Estimates for ideal, clean interfaces

When cubic YIr$_2$(111) on top of MAX-phase Ti$_2$GaN(0001) is calculated with surrogate r2SCAN+rVV10, the work of separation is 4.4 J/m².

When hexagonal CaP(10$\bar{1}$0) on top of α-SrTa$_2$O$_6$(100) is calculated with surrogate r2SCAN+rVV10, the work of separation is 1.4 J/m².

We ran surrogate r2SCAN+rVV10 on Ni(111) on Co-ended CoSi(111) (FeSi structure) (remark: this method has passed no lab check, and failed one on pairs that react) and found that its work of separation is 4.1 J/m².

When I4/mcm TiSb2(101) on P-3m1 TiTe2(0001) is calculated with surrogate r2SCAN+rVV10, the work of separation is 0.6 J/m².

We ran surrogate r2SCAN+rVV10 on cubic RuAl(100) on top of cubic CaS(100) (remark: this method failed a lab check: work of separation) and found that its work of separation is 1.9 J/m².

When hexagonal HfB$_2$(10$\bar{1}$1) on top of CaFe2O4-type SrIn$_2$O$_4$(101) is calculated with surrogate r2SCAN+rVV10 (remark: this method failed a lab check: work of separation), the work of separation is 1.9 J/m².

When orthorhombic ZnGeN$_2$(100) on top of cubic ZrO$_2$(111) is calculated with surrogate r2SCAN+rVV10, the work of separation is 1.7 J/m².

When cubic LaRu$_2$(111) on top of cubic MgSe$_2$(100) is calculated with surrogate r2SCAN+rVV10 (remark: this method failed a lab check: work of separation), the work of separation is 2.8 J/m².

When cubic HfB$_{12}$(100) on top of rhombohedral NaNO$_3$(10$\bar{1}$4) is calculated with surrogate r2SCAN+rVV10 (remark: this method failed a lab check: work of separation), the work of separation is 0.8 J/m².

We ran surrogate r2SCAN+rVV10 on P63/mmc Ti3SiC2(0001) on Fm-3m Pt(100) and found that its work of separation is 6.4 J/m².

We ran surrogate r2SCAN+rVV10 on orthorhombic Ba$_2$ZnSb$_2$(011) on top of rhombohedral Ga$_2$O$_3$(10$\bar{1}$1) and found that its work of separation is 1.4 J/m².

When WC-type MoP(10$\bar{1}$0) on top of cubic antiperovskite Ca$_3$PN(100) is calculated with surrogate r2SCAN+rVV10 (remark: this method failed a lab check: work of separation), the work of separation is 2 J/m².

When orthorhombic RuB$_2$(110) on top of α-V$_3$S(110) is calculated with surrogate r2SCAN+rVV10, the work of separation is 3.6 J/m².

We ran surrogate r2SCAN+rVV10 on trirutile Bi$_2$MgO$_6$(110) on top of tetragonal SrTiN$_2$(001) and found that its work of separation is 1.9 J/m².

When Pm-3m Sr3SnO(100) on P21/c TaON(100) is calculated with surrogate r2SCAN+rVV10 (remark: this method failed a lab check: work of separation), the work of separation is 2.3 J/m².

We ran surrogate r2SCAN+rVV10 on hexagonal Tm(0001) on top of orthorhombic PbCl$_2$(100) (remark: this method failed a lab check: work of separation) and found that its work of separation is 2.2 J/m².

We ran surrogate r2SCAN+rVV10 on Pnma IrGe(001) on I41/a BaWO4(112) (remark: this method failed a lab check: work of separation) and found that its work of separation is 0.6 J/m².

When α-MoGe$_2$(101) on top of tetragonal NbAs(001) is calculated with surrogate r2SCAN+rVV10, the work of separation is 4.3 J/m².

We ran surrogate r2SCAN+rVV10 on CsCl-type TbZn(110) on top of cubic FeCo(110) and found that its work of separation is 3.4 J/m².

When cubic TiIr$_3$(100) on top of fcc Pt(100) is calculated with surrogate r2SCAN+rVV10, the work of separation is 6.9 J/m².

When cubic HoTl(110) on top of trigonal HfSe$_2$(0001) is calculated with surrogate r2SCAN+rVV10 (remark: this method failed a lab check: work of separation), the work of separation is 1.1 J/m².

When Heusler Co$_2$MnGe(110) on top of tetragonal Tb$_2$O$_2$Te(103) is calculated with surrogate r2SCAN+rVV10 (remark: this method failed a lab check: work of separation), the work of separation is 1.6 J/m².

When I4/mmm Bi2O2Te(101) on Fm-3m CdF2(111) is calculated with surrogate r2SCAN+rVV10, the work of separation is 0.6 J/m².

When rhombohedral Ni$_3$C(01$\bar{1}$2) on top of cubic ScAl$_3$(111) is calculated with surrogate r2SCAN+rVV10, the work of separation is 4.1 J/m².

We ran surrogate r2SCAN+rVV10 on Cmcm Fe3Al2Si4(021) on Fm-3m Au(110) and found that its work of separation is 2.8 J/m².

We ran surrogate r2SCAN+rVV10 on rhombohedral Pd$_{20}$Te$_7$(11$\bar{2}$0) on top of rhombohedral ZnPtF$_6$(01$\bar{1}$2) (remark: this method failed a lab check: work of separation) and found that its work of separation is 0.8 J/m².

We ran surrogate r2SCAN+rVV10 on tetragonal NbTe$_4$(100) on top of cubic Ge(111) (remark: this method failed a lab check: work of separation) and found that its work of separation is 0.9 J/m².

We ran surrogate r2SCAN+rVV10 on Fd-3m C(100) on P2/c ScTaO4(110) and found that its work of separation is 1.3 J/m².

We ran surrogate r2SCAN+rVV10 on tetragonal TaTe$_4$(100) on top of body-centered tetragonal In(001) and found that its work of separation is 0.7 J/m².

When Pnnm RuAs2(101) on Fm-3m LiI(100) is calculated with surrogate r2SCAN+rVV10, the work of separation is 0.4 J/m².

We ran surrogate r2SCAN+rVV10 on trigonal CaCd$_2$P$_2$(10$\bar{1}$1) on top of triclinic HfZrO$_4$(101) [baddeleyite (-101)] and found that its work of separation is 1.1 J/m².

We ran surrogate r2SCAN+rVV10 on orthorhombic Y$_4$C$_5$(100) on top of fcc Pd(111) and found that its work of separation is 2.8 J/m².